Estimates, from a fitted model

Columns: ML-estimated elastic constant c33 [gigapascals]; ML-estimated highest phonon frequency [cm⁻¹]
CoS3F14, 24.4 880
Nd0.2Y0.8, 67 150
Lu4Sr3O9, 239 680
YAgS2 (I-42d), 91 300
Sn2Cs8S3O14, 55 1000
Ga0.7Ge0.3, 120 240
VAlS4, 39.8 530